Learned estimates of DFT results.

* amorphous Si0.65Ga0.35O1.825: ML-r2SCAN with HSE06's shift (remark: a learned potential made the glass; this method failed a lab check) predicted optical gap E_opt from Tauc extrapolation 4.92 eV
* amorphous Ti0.91Hf0.09O2: ML-r2SCAN with HSE06's shift (remark: a learned potential made the glass; this method failed a lab check) predicted optical gap E_opt from Tauc extrapolation 4.02 eV
* amorphous As0.07Sb0.06Te0.87: ML-r2SCAN with HSE06's shift (remark: a learned potential made the glass; this method failed a lab check) predicted optical gap E_opt from Tauc extrapolation 0.48 eV
* amorphous Ge0.53Na0.47O1.295: ML-r2SCAN with HSE06's shift (remark: a learned potential made the glass; this method failed a lab check) predicted optical gap E_opt from Tauc extrapolation 4.01 eV
* amorphous B50C46Al4 oxide: ML-r2SCAN with HSE06's shift (remark: a learned potential made the glass; this method failed a lab check) predicted optical gap E_opt from Tauc extrapolation 6.82 eV
* amorphous B0.86Ga0.1Nb0.04O1.54: ML-r2SCAN with HSE06's shift (remark: a learned potential made the glass; this method failed a lab check) predicted optical gap E_opt from Tauc extrapolation 5.28 eV
* amorphous Hf73Zn15Sr12 oxynitride with 50% N: ML-r2SCAN with HSE06's shift (remark: a learned potential made the glass; this method failed a lab check) predicted optical gap E_opt from Tauc extrapolation 3.18 eV
* amorphous Hf0.52Ti0.31Zr0.17O2: ML-r2SCAN with HSE06's shift (remark: a learned potential made the glass; this method failed a lab check) predicted optical gap E_opt from Tauc extrapolation 4.31 eV
* amorphous SrSiOxNy (Sr:Si = 58:42, O:N = 24:76): ML-r2SCAN with HSE06's shift (remark: a learned potential made the glass; this method failed a lab check) predicted optical gap E_opt from Tauc extrapolation 3.23 eV
* amorphous BSiOxNy (B:Si = 52:48, O:N = 74:26): ML-r2SCAN with HSE06's shift (remark: a learned potential made the glass; this method failed a lab check) predicted optical gap E_opt from Tauc extrapolation 5.50 eV
* amorphous Bi0.76Ta0.24O1.74: ML-r2SCAN with HSE06's shift (remark: a learned potential made the glass; this method failed a lab check) predicted optical gap E_opt from Tauc extrapolation 3.47 eV
* amorphous Si0.11As0.31Se0.58: ML-r2SCAN with HSE06's shift (remark: a learned potential made the glass; this method failed a lab check) predicted optical gap E_opt from Tauc extrapolation 1.77 eV
* amorphous Ta66P28Ni6 oxide: ML-r2SCAN with HSE06's shift (remark: a learned potential made the glass; this method failed a lab check) predicted optical gap E_opt from Tauc extrapolation 4.73 eV
* amorphous Ga0.18Si0.26As0.28Te0.28: ML-r2SCAN with HSE06's shift (remark: a learned potential made the glass; this method failed a lab check) predicted optical gap E_opt from Tauc extrapolation 1.01 eV
* amorphous Hf0.87Ta0.07Si0.06O2.035: ML-r2SCAN with HSE06's shift (remark: a learned potential made the glass; this method failed a lab check) predicted optical gap E_opt from Tauc extrapolation 5.24 eV
* amorphous Si0.69Zr0.31O2: ML-r2SCAN with HSE06's shift (remark: a learned potential made the glass; this method failed a lab check) predicted optical gap E_opt from Tauc extrapolation 5.86 eV